Surrogate-model predictions

Within ML-hybrid DFT (HSE06), the titanium-molybdenum pair (TiHf–MoHf) in monoclinic hafnium(IV) oxide is found to have a binding energy (positive if they attract) (Mo_Hf(-1) + Ti_Hf(-1) → Mo_Hf–Ti_Hf(-2)) of -0.16 eV.